Note: every value here is a machine-learned estimate of the named method's result; none was calculated or measured. Some random noise has been added.

Density functional theory with estimated HSE06 puts the E_b (positive means attraction) for neutral pair from neutral constituents for a Cd–Ru defect pair (Cd_Hf–Ru_Hf) in monoclinic hafnium oxide at 0.8 eV.
With estimated HSE06, the E<sub>b</sub> (positive = bound) for neutral pair from neutral constituents for the iron–bromine complex (Fe<sub>i</sub>–Br<sub>O</sub>) in ZrSiO<sub>4</sub> (zirconium silicate) (I4<sub>1</sub>/amd, No. 141) is -0.8 eV.
For C in an interstitial position next to a Sb dopant on an O site (C_i–Sb_O) in quartz (silicon dioxide) (P3221), estimated HSE06 gives the binding energy (positive if they attract) (between neutral defects) as 2.52 eV.
Result for a hafnium–selenium defect pair (Hf_Si–Se_C) in 4H-silicon carbide, estimated HSE06 level, binding energy (positive if they attract) (between neutral defects): 0.16 eV.
For the (Cu_In–N_O) defect complex in bixbyite In2O3, we find the estimated HSE06 binding energy (neutral pair from neutral constituents, isolated defects minus complex) to be 0.8 eV.
Using estimated HSE06, we find that the neutral-pair binding energy for Ga substituting for W and Cd on the W sublattice in adjacent positions in the single-layer WS2 lattice is 1.4 eV.
